The (1110) surface of MgBa2Be2Te5 (I-4m2) (from the bulk band edges) was studied in ML-HSE, where its ionization potential equals 4.87 eV. The (101̄1) facet of ordered Mg₀.₅Cd₀.₅Po (R3m) (from the bulk band edges) was studied in ML-r²SCAN+rVV10, where its ionization potential equals 5.38 eV.